Surrogate-model predictions

Within ML-predicted r2SCAN meta-GGA, migration of the aluminum interstitial in zinc-blende ZnTe (3+ charge state) is found to have a migration barrier of 1.11 eV. Cu migration by the interstitial mechanism in Sc2O3 (Ia-3) (bixbyite, charge +2) was studied in estimated HSE06 hybrid DFT, where its migration barrier equals 1.17 eV. The lithium-calcium pair (Li_i–Ca_Zr) in ordered Hf0.5Zr0.5O2 (Pc) (an ordered alloy) was studied in ML-estimated HSE06 hybrid DFT, where its binding energy of the complex (energy released on pairing) for (Ca_Zr-Li_i)^1+ formed from Ca_Zr^0 + Li_i^1+ equals 0.31 eV. The chlorine-lanthanum pair (Cl_i–La_Zr) in baddeleyite (zirconium(IV) oxide) was studied in estimated HSE06 hybrid DFT (remark: shallow levels aren't counted), where its ε(3+/2+) − Ev equals 0.09 eV. Aluminum-vacancy-assisted migration of aluminum-site strontium in θ-aluminum(III) oxide (4- charge state) was studied in ML-r2SCAN meta-GGA, where its migration barrier equals 2.97 eV. Within surrogate HSE06 hybrid DFT, N on O's site next to interstitial Ni in monoclinic HfO2 (P21/c) (remark: shallow levels aren't counted) is found to have an ε(1-/2-) − Ev of 5.63 eV. As on B's site next to interstitial Co in cubic BAs (F-43m) was studied in estimated HSE06 hybrid DFT, where its binding energy of the complex (energy released on pairing) for (As_B-Co_i)^0 formed from As_B^0 + Co_i^0 equals 0.62 eV. F on O's site next to interstitial O in alpha-quartz SiO2 (P3221) was studied in ML-estimated HSE06 hybrid DFT, where its binding energy of the complex (energy released on pairing) for neutral pair from neutral constituents equals 4.67 eV. Pt migration by the interstitial mechanism in MgO (Fm-3m) (rock-salt, charge +2) was studied in surrogate r2SCAN meta-GGA, where its migration barrier equals 1.21 eV. Ga on Al's site next to W on Al's site in wurtzite AlN (P63mc) was studied in ML-estimated HSE06 hybrid DFT, where its binding energy of the complex (energy released on pairing) for (Ga_Al-W_Al)^2- formed from Ga_Al^0 + W_Al^2- equals 0.02 eV. The phosphorus-boron pair (PSi–BGe) in zinc-blende Si0.5Ge0.5 (an ordered alloy) was studied in ML-predicted HSE06 hybrid DFT, where its binding energy of the complex (energy released on pairing) for (B_Ge-P_Si)^0 formed from B_Ge^1- + P_Si^1+ equals 0.23 eV. The cobalt-beryllium pair (Co_i–Be_i) in diamond cubic elemental silicon (Fd-3m) was studied in ML-estimated HSE06 hybrid DFT, where its binding energy of the complex (energy released on pairing) for (Be_i-Co_i)^1+ formed from Be_i^0 + Co_i^1+ equals 0.59 eV. Within ML-estimated HSE06 hybrid DFT, W on Si's site next to Y on Si's site in Si2N2O (Cmc21) is found to have a binding energy of the complex (energy released on pairing) for (W_Si-Y_Si)^1+ formed from W_Si^2+ + Y_Si^1- of 1.68 eV. Within ML-predicted HSE06 hybrid DFT, a pair made of vanadium in an interstitial position and a beryllium atom occupying a silicon lattice site in 3C-carborundum (F-43m) (remark: shallow levels aren't counted) is found to have an ε(1+/0) − Ev of 1.43 eV. Within surrogate HSE06 hybrid DFT, the hydrogen-gold pair (H_i–Au_Ge) in germanium-I is found to have a binding energy of the complex (energy released on pairing) for p-type limit, EF = Ev of 0.8 eV. The tungsten-nitrogen pair (WGa–NO) in β-gallium sesquioxide was studied in surrogate HSE06 hybrid DFT, where its binding energy of the complex (energy released on pairing) for (N_O-W_Ga)^0 formed from N_O^1- + W_Ga^1+ equals 0.83 eV.